Values estimated by a neural network (not calculations).

Pd (001)/PbO (001) by ML-r2SCAN+rVV10 (remark: this method failed a lab check) => ideal work of separation 1.35 J m-2